Surrogate-model predictions

| formula | method | remark | work of separation [J/m2] |
|---|---|---|---|
| monoclinic ZnWO4(010)/cubic BaSe(100) interface | ML-estimated r2SCAN+rVV10 | - | 0.9 |
| tetragonal SrGa4(103)/trigonal SrZn2As2(10-11) interface | ML-estimated r2SCAN+rVV10 | this method failed a lab check: work of separation | 1 |
| orthorhombic SrSn(001)/cubic YbHg(100) interface | ML-estimated r2SCAN+rVV10 | - | 1.4 |
| A15 Nb3Te(110)/cubic LaRh2(100) interface | ML-estimated r2SCAN+rVV10 | - | 4.3 |
| monoclinic Ta6S(100)/B2 YAg(110) interface | ML-estimated r2SCAN+rVV10 | - | 2.6 |
| P-3m1 SiTe2(0001) on Pm-3m LaPd3(110) | ML-estimated r2SCAN+rVV10 | - | 1.9 |
| tetragonal NbTe4(100)/orthorhombic Ti9Se2(010) interface | ML-estimated r2SCAN+rVV10 | - | 1.7 |
| P212121 Ag2SiO3(010) on P3121 BeF2(10-10) | ML-estimated r2SCAN+rVV10 | - | 1.3 |
| Fd-3m YRh2(100) on P63/mmc Cd(10-11) | ML-estimated r2SCAN+rVV10 | - | 2.8 |
| Al(111) on a TaSi2(0001) substrate | ML-estimated r2SCAN+rVV10 | this method has passed no lab check, and failed one on pairs that react | 2.9 |
| Pd(111) on a PtSi(111) substrate | ML-estimated r2SCAN+rVV10 | this method has passed no lab check, and failed one on pairs that react | 3.5 |
| tetragonal Sn(101)/L10 NbIr(100) interface | ML-estimated r2SCAN+rVV10 | - | 3.6 |